Formula, Space group, Method, Product of resistivity and electron mean free path along the least favourable axis [×10⁻¹⁶ Ω m²]
Hf2NbMn3, R-3m, ML-r2SCAN meta-GGA, 22.1
scandium zinc rhodium boride Sc2ZnRh5B2, P4/mbm, ML-r2SCAN meta-GGA, 26.0
Fe6 Ga1 Hf3 Sb7 Y4, I4/mmm, ML-r2SCAN meta-GGA, 91
Au1 C4 N3 Nb7 Zr1, I4mm, ML-r2SCAN meta-GGA, 54
Cr2NbGa, P4/mmm, ML-r2SCAN meta-GGA, 28.8
Ba5LaMg6, Immm, ML-r2SCAN meta-GGA, 34.1
Ac-Y-Ir compound Ac2YIr2, P4/mbm, ML-r2SCAN meta-GGA, 25.9
Sc-Pd-In compound ScPd2In4, P4/mmm, ML-r2SCAN meta-GGA, 21.1